ML-r2SCAN+rVV10 predicts that NiSr2H4 (#62) has a magnetization M of 0.000 Bohr magnetons per atom. ML-DFT-r2SCAN predicts that La2RuPt3Ge4 (P-4m2) has a hyperbolic bandwidth of 0.000 eV. ML-DFT-r2SCAN predicts that Mo2W8N11 (#65) has an interconnect figure of merit ρλ of 18.4 ×10⁻¹⁶ Ω m². ML-DFT-r2SCAN gives Au4Cu2Ca3 (#12) an ε_2 at 0.5 eV excluding the intraband (Drude) term of 49.